Surrogate-model predictions

Calculations on orthorhombic BaAg₂(011) on top of tetragonal CuAl₂(101) with ML-predicted r2SCAN+rVV10 yield a work per unit area to separate the interface into two free surfaces of 1.58 J/m2.

With ML-predicted r2SCAN+rVV10, we obtain for Y(0001)/Ga-terminated 211 MAX-structured Ti₂GaC(0001) (remark: this method has passed no lab check, and failed one on pairs that react) a reversible work per unit area to separate the interface into two free surfaces of 3.2 J/m2.

With ML-predicted r2SCAN+rVV10, we obtain for hexagonal TaSi₂(0001) on top of tetragonal Na₂HgO₂(001) (remark: this method failed a lab check: work of separation) a work per unit area to separate the interface into two free surfaces of 1.73 J/m2.

With ML-predicted r2SCAN+rVV10, we obtain for cubic Cs₂TeBr₆(100) on top of tetragonal InGaP₂(001) [zincblende (100)] a work per unit area to separate the interface into two free surfaces of 0.23 J/m2.